Surrogate-model predictions

* 3C-SiC (F-43m), nearest-neighbour pair of Ga on the C sublattice and the N_i defect: ML-predicted HSE06 stabilization energy of the pair in Ga_C(0) + N_i(0) → Ga_C–N_i(0) 1.22 eV
* zinc-blende GaAs, Te-on-As substitution and Y substituting for Ga side by side: ML-estimated HSE06 binding energy (Fermi level at mid-gap) 0.05 eV
* aluminum nitride AlN, N self-interstitial complexed with vanadium at an interstitial site: surrogate hybrid DFT (HSE06) E_bind (energy cost of separating the pair) for (N_i-vanadium_i)^× formed from N_i′ + vanadium_i^• 2.52 eV
* HfO2 (Pca21), nearest-neighbor pair of an extra, interstitial F atom and Nb replacing a Hf atom: ML-HSE06 stabilization energy of the pair in Nb_Hf(-4) + F_i(-1) → Nb_Hf–F_i(-5) -0.13 eV
* wurtzite GaN, single F interstitial as a nearest neighbour of Ag on the Ga sublattice: ML-estimated HSE06 E_B (neutral) 1.07 eV
* α-Al2O3, nearest-neighbor pair of a C_i interstitial and substitutional W on the Al sublattice: surrogate HSE06 energy gain upon W_Al(+1) + C_i(0) → W_Al–C_i(+1) 1.62 eV
* diamond, substitutional P on the C site and substitutional Ga on the C site side by side: surrogate HSE06 binding energy of the complex formed via Ga_C(+1) + P_C(+1) → Ga_C–P_C(+2) -0.65 eV
* baddeleyite (ZrO2), interstitial fluorine paired with a potassium atom at an interstitial site: surrogate HSE06 neutral complex dissociation energy 4.5 eV
* diamond cubic Si, first-neighbour pair formed by As at a site normally held by Si and an interstitial Co atom: ML-HSE06 Fermi-level-dependent binding energy at mid-gap -0.51 eV